Surrogate-model predictions

We ran estimated r2SCAN on Fe on interstitial sites, q = +3 in monoclinic HfO2 and found that its migration energy is 3.34 eV.